These calculated values have been blurred a little, so none is exact.

With approximate r²SCAN, the energy at the substitutional site in the third Si atomic layer relative to the main interface site for beryllium occupying the silicon site at the interface of GaP grown on (001)-oriented silicon (1.69×10¹⁴/cm²) is about 1.02 eV.
The approximate HSE pair binding energy (neutral defects, energy cost of separating the pair) for W on In's site next to interstitial H in InGaZnO4 (P2/m, an ordered alloy) is 0.1 eV.
For the migration barrier in all three dimensions for v<sub>Sc</sub>-mediated Zr<sub>Sc</sub> diffusion in scandium oxide (Ia-3, bixbyite, 2- charge state), the approximate HSE value is about 2.97 eV.
Density functional theory with approximate HSE06 + spin-orbit coupling puts the valence band offset E<sub>v</sub>(first layer) − E<sub>v</sub>(second layer) for Si<sub>0.4375</sub>Ge<sub>0.5</sub>Sn<sub>0.0625</sub>/Ge, coherently strained to (001)-oriented Si<sub>0.25</sub>Ge<sub>0.75</sub> at -0.36 eV.
In approximate HSE06 + spin-orbit coupling, the conduction band offset E<sub>c</sub>(second layer) − E<sub>c</sub>(first layer) associated with AlAs/Zn<sub>0.5</sub>Mg<sub>0.5</sub>S<sub>0.875</sub>Te<sub>0.125</sub>, coherently strained to (110)-oriented Ge (remark: this method failed a lab check: barrier for electrons) is 0.2 eV.
In approximate HSE, the energy on the substitutional site in the interior of Ge relative to the main interface site associated with phosphorus occupying the germanium site at the interface of GaAs grown on (001)-oriented germanium (1.55×10¹⁴/cm²) is 0.1 eV.
For reference, the approximate HSE migration barrier along [0 0 1] for Ca interstitial migration in silica (P3<sub>2</sub>21, α-quartz, 2+ charge state) is about 0.1 eV.
The approximate HSE data give the pair binding energy (Hf<sub>Al</sub><sup>•</sup> + v<sub>La</sub><sup>•</sup> ⇌ (Hf<sub>Al</sub>-v<sub>La</sub>)<sup>••</sup>, energy cost of separating the pair) for a defect pair of substitutional Hf on the Al site and a missing La atom in rhombohedral lanthanum aluminate (remark: the host may rearrange around Hf_Al–v_La(+2); a lower state of Hf_Al–v_La(+2) may be missing) as about 0.84 eV.
The approximate r²SCAN data give the dopant–vacancy binding energy (positive for a bound pair) for Cr migration by the vacancy mechanism in Ni (Fm-3m, fcc, on Ni's site, paired with a vacancy of Ni) as about 0.0 eV.
